Estimates for ideal, clean interfaces

P63/mmc PtSb(10-11) on Im-3m Cs(110) by surrogate r2SCAN+rVV10 => work of separation W_sep 1.06 J m-2
Pnma LaLuO3(100) on I41/a BaWO4(001) by surrogate r2SCAN+rVV10 => work of separation W_sep 1.02 J m-2
cubic Rb3AuO(110)/tetragonal CaWO4(001) stack by surrogate r2SCAN+rVV10 => work of separation W_sep 0.36 J m-2
P63/mcm Zr5Al3C(10-11) on Pm-3m FeRh(110) by surrogate r2SCAN+rVV10 => work of separation W_sep 3.35 J m-2
triclinic Te3SeO8(001)/cubic CdS(110) stack by surrogate r2SCAN+rVV10 => work of separation W_sep 0.22 J m-2
cubic ZrRu(110)/hexagonal MgB2(10-10) stack by surrogate r2SCAN+rVV10 => work of separation W_sep 4.57 J m-2
Sr(111) on a rock salt-type TaC(110) substrate by surrogate r2SCAN+rVV10 (remark: this method has passed no lab check, and failed one on pairs that react) => work of separation W_sep 2.77 J m-2
tetragonal Pd4Se(100)/cubic DyH2(110) stack by surrogate r2SCAN+rVV10 => work of separation W_sep 3.12 J m-2
hexagonal Cd(10-11)/hexagonal TaB2(0001) stack by surrogate r2SCAN+rVV10 => work of separation W_sep 2.98 J m-2
Al(001) on a FeSi-type CoSi(001) substrate by surrogate r2SCAN+rVV10 (remark: this method has passed no lab check, and failed one on pairs that react) => work of separation W_sep 2.84 J m-2
Zn(0001) on a wurtzite-type ZnO(11−20) substrate by surrogate r2SCAN+rVV10 (remark: this method failed a lab check: a work of adhesion's change between two substrates) => work of separation W_sep 1.02 J m-2
cubic VRh3(110)/tetragonal MnF2(100) stack by surrogate r2SCAN+rVV10 (remark: this method failed a lab check: work of separation) => work of separation W_sep 1.48 J m-2